Estimated by a model fitted to DFT

ML-predicted r2SCAN+rVV10 run on Ba3MgNb2O9(11-20) with a Rh(111) overlayer (remark: this method failed a lab check: work of separation) finished: work of separation = 1.47 J/m²
ML-predicted r2SCAN+rVV10 run on I4/mmm VNi3(001) on I4/mcm Mo5Ge3(100) finished: work of separation = 3.51 J/m²
ML-predicted r2SCAN+rVV10 run on GaP(110) with a CsAuCl3(112) overlayer finished: work of separation = 0.41 J/m²
ML-predicted r2SCAN+rVV10 run on Sb(0001) with a HfSi2(001) overlayer finished: work of separation = 0.77 J/m²
ML-predicted r2SCAN+rVV10 run on ThNi2(10-10) with a Cu3Al(100) overlayer finished: work of separation = 3.16 J/m²
ML-predicted r2SCAN+rVV10 run on HfSiO4(110) with a RuO2(100) overlayer (remark: this method failed a lab check: work of separation) finished: work of separation = 1.89 J/m²
ML-predicted r2SCAN+rVV10 run on AgInSe2(110) with a CdSnAs2(110) overlayer finished: work of separation = 1.07 J/m²
ML-predicted r2SCAN+rVV10 run on TiB(001) with a FeRh(110) overlayer finished: work of separation = 4.45 J/m²
ML-predicted r2SCAN+rVV10 run on tetragonal PbTiO3(100) with a Pt3Si(11-1) overlayer (remark: this method failed a lab check: work of separation) finished: work of separation = 1.45 J/m²
ML-predicted r2SCAN+rVV10 run on P42/mnm IrO2(101) on Pm-3m YZn(100) finished: work of separation = 6.03 J/m²
ML-predicted r2SCAN+rVV10 run on cubic CdS(110) with a HfH2(112) overlayer (remark: this method failed a lab check: work of separation) finished: work of separation = 1.44 J/m²
ML-predicted r2SCAN+rVV10 run on MgI2(0001) with a Cu3Sn(001) overlayer (remark: this method failed a lab check: work of separation) finished: work of separation = 0.23 J/m²
ML-predicted r2SCAN+rVV10 run on NdMg2(111) with a LaZn(110) overlayer finished: work of separation = 1.77 J/m²
ML-predicted r2SCAN+rVV10 run on CeO2(111) with a Ca3GeO(121) overlayer finished: work of separation = 1.4 J/m²
ML-predicted r2SCAN+rVV10 run on Pnma IrSi(011) on Pm-3m TbZn(111) finished: work of separation = 3.38 J/m²
ML-predicted r2SCAN+rVV10 run on YSF(10-10) with a RbHoSe2(10-11) overlayer finished: work of separation = 0.52 J/m²
ML-predicted r2SCAN+rVV10 run on MgF2(110) with an YCo5(10-10) overlayer (remark: this method failed a lab check: work of separation) finished: work of separation = 0.87 J/m²
ML-predicted r2SCAN+rVV10 run on Fm-3m NiSi2(110) on Pa-3 MgSe2(110) (remark: this method failed a lab check: work of separation) finished: work of separation = 0.78 J/m²
ML-predicted r2SCAN+rVV10 run on NaYS2(0001) with a CuInO2(01-12) overlayer finished: work of separation = 0.5 J/m²
ML-predicted r2SCAN+rVV10 run on YCu5(11-21) with an ErMg(111) overlayer finished: work of separation = 2.75 J/m²
ML-predicted r2SCAN+rVV10 run on KCl(110) with a Sc3InN(110) overlayer (remark: this method failed a lab check: work of separation) finished: work of separation = 0.91 J/m²
ML-predicted r2SCAN+rVV10 run on I41md TaAs(103) on P21/m TaS3(10-1) finished: work of separation = 0.5 J/m²
ML-predicted r2SCAN+rVV10 run on CuAlTe2(103) with a CoGa(110) overlayer (remark: this method failed a lab check: work of separation) finished: work of separation = 1.24 J/m²
ML-predicted r2SCAN+rVV10 run on Rb2P3(001) with a TeO2(101) overlayer finished: work of separation = 0.59 J/m²
ML-predicted r2SCAN+rVV10 run on TlErS2(0001) with a Pt(110) overlayer (remark: this method failed a lab check: work of separation) finished: work of separation = 1.29 J/m²
ML-predicted r2SCAN+rVV10 run on ScAuSn(110) with a MgSe(100) overlayer finished: work of separation = 0.83 J/m²
ML-predicted r2SCAN+rVV10 run on Fm-3m ZrC(100) on P4/mmm K2PdCl4(111) (remark: this method failed a lab check: work of separation) finished: work of separation = 0.57 J/m²
ML-predicted r2SCAN+rVV10 run on F-43m CdS(110) on P-4m2 AlInP2(112) [zincblende (110)] finished: work of separation = 1.64 J/m²
ML-predicted r2SCAN+rVV10 run on Ni(110) with a Pd3Sn(110) overlayer finished: work of separation = 3.41 J/m²
ML-predicted r2SCAN+rVV10 run on FeP2(101) with a ScPt(111) overlayer (remark: this method failed a lab check: work of separation) finished: work of separation = 2.78 J/m²
ML-predicted r2SCAN+rVV10 run on Ag(110) with a Co2FeAl(110) overlayer finished: work of separation = 2.69 J/m²
ML-predicted r2SCAN+rVV10 run on Fd-3m ZrW2(110) on P63/mmc Ti(10-11) finished: work of separation = 5.04 J/m²